W3Ba/SiO2 gate stack
functional: ML-DFT (r2SCAN)
remark: a learned potential made the glass; this method failed a lab check
Φm,eff: 2.9 eV

crystalline TaZrN2 on amorphous Al2O3 with 7 O/nm² between them
functional: ML-DFT (r2SCAN)
remark: a learned potential made the glass; this method failed a lab check
Φm,eff: 4.9 eV

crystalline HfWC2/HfO2 gate stack, interfacial oxygen 2 nm⁻²
functional: ML-DFT (r2SCAN)
remark: a learned potential made the glass; this method failed a lab check
Φm,eff: 4.7 eV

Mo3Mn/Al2O3 gate stack
functional: ML-DFT (r2SCAN)
remark: a learned potential made the glass; this method failed a lab check
Φm,eff: 4.0 eV